{"formula": "Pd4Ni3Zn2", "sg": "C2/m", "xc": "ML-DFT-r2SCAN", "imaginary part of the interband dielectric function at 0.75 eV": 55}
{"formula": "AgAlH4", "sg": "I-4", "xc": "ML-r2SCAN with spin–orbit coupling", "valence-band spin-splitting constant [eV Å]": 0.169}
{"formula": "CsHoTeP4O14", "sg": "P-1", "case": "at 300 kelvin", "xc": "ML-DFT-r2SCAN", "C_V [MJ/(m³ K)]": 1.9}
{"formula": "HfOGa2", "sg": "R3", "xc": "ML-DFT-r2SCAN", "imaginary part of the interband dielectric function at 2 eV": 23}
{"formula": "a-Ti0.52Bi0.48O1.76", "xc": "ML-r2SCAN+rVV10", "remark": "a learned potential made the glass", "bond length averaged over all bonds [Å]": 2.13}
{"formula": "Cu4Zr7S16", "sg": "Cmcm", "xc": "ML-DFT-r2SCAN", "zero-point energy (ZPE) [meV/atom]": 39}
{"formula": "AlNi2O4", "sg": "I41/a", "xc": "ML-DFT-r2SCAN", "total magnetic moment per atom [μB per atom]": 0.22}
{"formula": "Cs2ZnI4", "sg": "P21/m", "xc": "ML-r2SCAN+rVV10", "total magnetic moment per atom [μB per atom]": 0.00}